Machine-learning estimates, not calculations

Within estimated HSE06 hybrid DFT, the B_Si–Ga_Si center in diamond cubic Si is found to have a binding energy Eb (B_Si′ + Ga_Si′ → (B_Si–Ga_Si)′′, positive if bound) of -0.45 eV.
The Pd_Si–Sn_C center in 4H-SiC was studied in ML-HSE06 hybrid DFT, where its binding energy Eb (Pd_Si^{×} + Sn_C^{×} → (Pd_Si–Sn_C)^{×}, positive if bound) equals 1.23 eV.